These notes report only estimates from a machine-learned model of what the named methods would give, not calculations or measurements. Some random noise has been added.

Note that the ML-predicted r2SCAN segregation energy (dopant energy at the best interface site minus that inside the semiconductor) for one As atom in place of a host Si atom at the Ta2Ni/Si(001) interface (remark: an idealized interface) is -0.8 eV.
The dopant segregation energy for Sn occupying one Si site at the plane of contact between Mo3Ge (A15) and Si(110) (remark: an idealized interface), according to ML-predicted r2SCAN, is -0.4 eV.
For the relaxed adhesion energy (work per area to split the interface, minimized over which surface keeps the impurity) of the Ru(0001)/Sr-ended SrSnO3(010) (orthorhombic perovskite structure) interface after the addition of Cr at a dose of 1.2e15 cm^-2 (remark: this method failed a lab check: a work of adhesion's change between two substrates), ML-predicted r2SCAN+rVV10 yields 1.8 J/m2.
ML-predicted HSE06 puts the binding energy (neutral pair relative to its separate neutral parts, positive if bound) for the nearest-neighbour configuration of substitutional Re on the Ga site and one Mo atom in an interstitial position in zinc-blende GaAs at 1.9 eV.
In the case of Ge (Fd-3m) containing one Ag atom in an interstitial position attached to a dopant-vacancy complex of composition Be3V (remark: all defects neutral), the incremental interstitial binding energy from ML-predicted HSE06 is about 3.5 eV.
System: an overlayer of Cd(0001) on V-ended aluminium diboride-type VB2(0001) with 7.4 atoms of Ti per square nanometre at the buried interface (remark: not checked against measurements); functional: ML-predicted r2SCAN; film-substrate work of separation (including relaxation, with the impurity remaining on the surface where it is more stable): 2.8 J/m2.
